* tetragonal NiCuTeO$_{6}$ in #102: ML-r2SCAN+U average electron effective mass 2.01 m₀
* hexagonal Y$_{2}$Rb$_{2}$S$_{3}$Se in #180: ML-r2SCAN+rVV10 average electron effective mass 0.63 m₀
* rhombohedral Mo$_{6}$ThTe$_{8}$ in #148: ML-DFT (r2SCAN) average electron effective mass 1.32 m₀
* monoclinic Al$_{4}$Y$_{3}$K$_{3}$Ge$_{4}$Se$_{15}$S in #6: ML-r2SCAN+rVV10 average electron effective mass 0.64 m₀